formula	space group	functional	remark	result
C18H16ClNO	P21	ML-GW (G0W0 from r²SCAN)	-	predicted band gap 5.3 eV
non-crystalline 82.5Al2O3-11.7La2O3-5.8TiO2 (mol%)	-	ML-DFT (r2SCAN)	a learned potential made the glass	static dielectric constant 11
Y2CuNi16	R3m	ML-DFT (r2SCAN)	-	formation enthalpy -0.1 eV per atom
Zn0.4375Cd0.5625Se/Cd0.6875Mg0.3125S on ZnTe(001)	-	ML-HSE06+SOC	this method failed a lab check	valence band step from Cd0.6875Mg0.3125S to Zn0.4375Cd0.5625Se 0.7 eV